ML-DFT (PBEsol) gives Ti3Mn2Cr3B16 in R3 a Young's modulus of 541 GPa. ML-r2SCAN+U gives Cd2CrOsO6 in P2_1/c a Young's modulus of 225 GPa.